Neural-network predictions for real and hypothetical materials

ML-r2SCAN meta-GGA run on Sr3Pt8Au (#160) finished: reflectance at 633 nm = 59 %